Approximate values: calculated results with some random noise added.

Based on approximate r²SCAN+rVV10 with HSE06 band edges, the valence offset (film less substrate) for the SrS2(112) [I4/mcm]/LaSeF(10-12) [P63/mmc] interface is estimated at about 1.58 eV.
If you need the valence offset (film less substrate) for the Ba2SnO4(001) [I4/mmm]/BAs(100) [F-43m] interface, approximate r²SCAN+rVV10 with HSE06 band edges gives -2.92 eV.
The short answer is that the approximate r²SCAN+rVV10 with HSE06 band edges valence offset (film less substrate) for C2/c Bi2Se3O10(110) on P-4m2 Ga2AsP(100) [zincblende (110)] is -3.06 eV.
Our approximate r²SCAN+rVV10 with HSE06 band edges estimate of the valence offset (film less substrate) for P41212 TeO2(100) on P42/mmc PtS(112) is -2.0 eV.
Approximate r²SCAN+rVV10 with HSE06 band edges predicts the valence offset (film less substrate) for Pnma LaLuO3(111) on P63mc AlN(10-10) to be about -1.1 eV.
